Surrogate-model predictions

estimated HSE06 run on baddeleyite-type HfO2, nearest-neighbour configuration of Ag substituting for Hf and Cd on the Hf sublattice finished: complex binding energy with E_F at the conduction band's bottom = -1.02 eV
ML-HSE06 run on 3C-SiC (F-43m), N_C-Be_i complex (remark: shallow levels aren't counted) finished: energy of the +3/+1 transition above the valence band top = 1.34 eV